Estimates, from a fitted model

For each compound: ML-estimated enthalpy of formation ΔH_f [eV/atom]; ML-estimated volume per atom V₀ [Å³]
Tm2TiO5 is -3.74 13.21
OsPdO4 is -0.88 11.11
Zn(NH3)2I2 is -0.50 16.55
PtSF6 is -1.46 15.02
CaCoSiO4F is -2.84 11.22
Gd3Al0.95Rh0.05N0.905O0.1 is -1.02 22.3
VZnNi2 is -0.13 12.11
Li3NbSe4 is -1.12 26.4
Ru0.02Au0.98 (Fm-3m, No. 225) is 0.05 16.95
Ba2TeO4 is -2.43 20.0
K2GaFe2Cl11 is -1.47 27.2
As4O9 is -1.35 12.72
K3CrNO3 is -1.64 18.38
Mn2Ag3O6 is -1.15 12.09
Ba3YSb3O12 is -2.61 14.65
YbTa4 is 0.03 20.6
GdZn3CrN5 is -0.61 12.27
NdY3Cd6Rh2 is -0.49 22.6
holmium(II) oxide is -3.12 13.78
Re3Bi3Pd11 is -0.11 16.20
ZrTi2 is -0.04 19.58
PICl6 is -0.60 29.5
Mn2.85Zn0.15O1.95 is -1.50 11.92
GeGa6Te10 is -0.45 31.0
CoS1.87O0.13 is -0.56 14.30
Cl3N is 0.09 25.0
In6Ni is -0.11 23.0
Mn1.84Cr0.16N0.914 is -0.43 10.56
ReH4SbO4 is -1.03 12.25
osmium(IV) bromide is -0.31 29.1
Cs4CoO3 is -1.36 27.7
CdBr is -0.80 29.2